Approximate values: calculated results with some random noise added.

The segregation energy per defect that approximate r2SCAN (VASP, on a learned potential's structure, coarse mesh) assigns to the S-doped Ru (10-13) GB (second structure, tight-site substitution) is about -1.72 eV.
If approximate HSE06 (Ansatz, on a learned potential's structure, coarse mesh) is used for a Σ11(113) grain boundary in Rh with P in hole 1, the resulting segregation energy per defect is about -1.05 eV.
Next is Rh Σ11(332) GB (structure II) + S_i (site 1, 2× cell), where approximate r2SCAN meta-GGA puts the segregation energy per defect at about -2.63 eV.
At the approximate r2SCAN (VASP, on a learned potential's structure, coarse mesh) level, the segregation energy per defect for the S-doped W Σ3(111) GB (substitution at the compact site) is about -3.00 eV.
The approximate HSE06 (Ansatz, on a learned potential's structure, mesh ang: 24) data give the segregation energy per defect for the Si-doped W Σ3(112) GB (substitution at the compact site) as about 0.0 eV.
The predicted segregation energy per defect for the Ru(10-15) GB with S_Ru at the expanded site, using approximate r2SCAN meta-GGA, is about -1.26 eV.
For a Σ13(134) grain boundary in Ir with C in hole 3 and F for its roomy atom and N for its tight atom, approximate r2SCAN (Ansatz, on a learned potential's structure, grain ang: 11.5, mesh ang: 24, relaxed ang: 8.5) gives the segregation energy per defect as about -1.51 eV.
Method: approximate r2SCAN (Ansatz, on a learned potential's structure, mesh ang: 24); property: segregation energy per defect; structure: the Ir Σ13(134) GB with interstitial C (site 3), substitutional F (expanded site) and substitutional O (compressed site); value: -1.27 eV.
Within approximate LDA (VASP, on a learned potential's structure, mesh ang: 60), the segregation energy per defect for a Σ = 19 (116) CSL boundary in Cu with its loosely packed atom missing comes to about -0.2 eV.
The short answer is that the approximate LDA (VASP, on a learned potential's structure, mesh ang: 32) segregation energy per defect for a Σ = 19 (116) CSL boundary in Cu with its loosely packed atom missing is about -0.01 eV.
The approximate r2SCAN (VASP, on a learned potential's structure, cutoff ev: 450, mesh ang: 32, semicore: True) segregation energy per defect for the Ru(10-15) GB with S_Ru at the expanded site is about -1.25 eV.
Question: For a Σ9(221) grain boundary in Cu with C in hole 1 and C in hole 3 and O for its roomy atom, what is the segregation energy per defect in approximate r2SCAN meta-GGA? Answer: about -1.00 eV.
